Predictions of a model fitted to DFT for real and hypothetical materials

Q: What does ML-r2SCAN+rVV10 give for a cubic TaN (100)/t-ZrO2 (101) stack (remark: this method failed a lab check)?
A: The interfacial work of separation is 2.12 J/m^2.

Q: What does ML-r2SCAN+rVV10 give for a trigonal Sm2O2Se (01-11)/rhombohedral ScCl3 (0001) stack (remark: this method failed a lab check)?
A: The interfacial work of separation is 0.26 J/m^2.

Task: estimate the ML-r2SCAN+rVV10 result for a cubic TiW (111) [bcc (111)]/tetragonal MnF2 (110) stack (remark: this method failed a lab check).
Answer: interfacial work of separation 1.70 J/m^2

Task: estimate the ML-r2SCAN+rVV10 result for a cubic HfB12 (111)/cubic Ge (100) stack (remark: this method failed a lab check).
Answer: interfacial work of separation 2.62 J/m^2